According to ML-HSE, Cr₂PbF₁₀ (P1̄) has an estimated Eg (with SOC) of 4.26 eV.

According to ML-r2SCAN+rVV10, Tl₂La₅ (C2/m) has a binding energy per atom relative to free atoms (SOC included) of 3.77 eV/atom.